Surrogate-model predictions for known or invented materials (not simulated directly).

According to ML-DFT-r2SCAN, largely disordered La on an a-ZrO2 substrate (remark: a learned potential made the glass) has an unrelaxed interfacial separation energy per unit area of 4.24 J m⁻².
At the ML-DFT-HSE06 level, AlCaNaB26C6N20 in P3, no. 143 shows an estimated band gap E_g of 1.66 eV.
According to ML-r²SCAN+rVV10, lithium aluminum selenide in P-1, no. 2 has an estimated band gap E_g of 3.27 eV.
According to ML-r²SCAN+rVV10, SrO(100) on CaMgC2O6(21-34) (remark: this method failed a lab check) has an interface separation energy of 0.61 J m⁻².
According to ML-DFT-r2SCAN, TaTlF5 in Imma, no. 74 has a formation energy per atom of -3.06 eV atom⁻¹.
At the ML-r²SCAN+D3 level, amorphous gallium-germanium-antimony-tellurium (7 at.% Ga, 40 at.% Ge, 8 at.% Sb and 45 at.% Te) (remark: a learned potential made the glass) shows an estimated bandgap energy with band tails omitted of 1.01 eV.
At the ML-DFT-r2SCAN level, an YTlAs2O8(11-2) slab in C2/m, no. 12 shows an ionization potential (IP) of 7.59 eV.
According to ML-DFT-r2SCAN, CrSc on an a-ZrO2 substrate (remark: a learned potential made the glass; this method failed a lab check) has an effective work function of 3.59 eV.
According to ML-DFT-r2SCAN, Zn2AgPd2 in P4/mbm, no. 127 has a shear modulus of elasticity of 41.5 GPa.
At the ML-DFT-r2SCAN level, PdCr2Ca2BaS8 in C2/m, no. 12 (300 K) shows an isotope-pure lattice thermal conductivity (LTC) of 1.93 W m⁻¹ K⁻¹.
According to ML-r²SCAN+U, Mo4MgK4O15 in P-3, no. 147 (remark: without LO-TO splitting) has an ω_max(Γ) of 980 cm^-1.
According to ML-DFT-r2SCAN, Pd2RhSi in Fmmm has a Drude plasma frequency of 3.69 eV.
At the ML-r²SCAN+rVV10 level, ErTa2In2Ir12 in I4/mmm shows a shear modulus of elasticity of 144 GPa.
According to ML-HSE06+SOC, In0.0625Al0.5Ga0.4375As/Al0.8125Ga0.1875As on GaAs(001) (remark: this method failed a lab check) has a CBO (Al0.8125Ga0.1875As relative to In0.0625Al0.5Ga0.4375As) of -0.15 eV.
At the ML-DFT-r2SCAN level, a Mg3SeS2(013) slab in Immm, no. 71 (from the bulk band edges) shows an ionization potential (IP) of 5.42 eV.
According to ML-r²SCAN+rVV10, a film of Ru(0001) on Ta-terminated Ta2N(0001) (ε-Fe2N type) (remark: this method failed a lab check) has a work of interfacial separation per unit area of 6.31 J m⁻².